Estimates, from a fitted model

ML-estimated point of fusion [kelvin]
Hg2Ba: 923
LaK3Br6: 895
Si0.99Ge0.002TeAs0.018: 969
iron monocarbide (FeC): 1736
NiCa2: 868
HgHf3: 1909
NiGaZn: 1014
Si2CAl4: 1379
Ga2Cd2BaGeSe8: 1201
Nd3ClO4: 2192
Er3Ge6WI21Cl6: 602
Li7P2: 1276
WTa2Cl16: 480
Na2P2SiS6: 770
SmNaRb2C2O6: 1238
BaCu2: 959